Surrogate-model predictions

We ran ML-estimated r2SCAN+rVV10 on cubic Co2FeAl(110) grown on tetragonal PbTiO3(210) (remark: this method failed a lab check: work of separation) and found that its work of separation per unit area is 1.65 J/m².
We ran ML-estimated r2SCAN+rVV10 on cubic ZrO2(111) grown on rhombohedral RbDyO2(0001) and found that its work of separation per unit area is 0.29 J/m².